Learned estimates of DFT results for possibly hypothetical materials (not calculations):

crystal	symmetry	case	functional	γ_surf [J m-2]
Cs₃SiS₃	C2/m	(111̄) face	ML-r2SCAN+rVV10	0.3